# Estimates from a network trained on simulations for known or invented materials

When Y₆N₂H₄As₅ (C2/m, No. 12) is calculated with ML-r2SCAN, the transverse acoustic velocity is 2.7 km s⁻¹.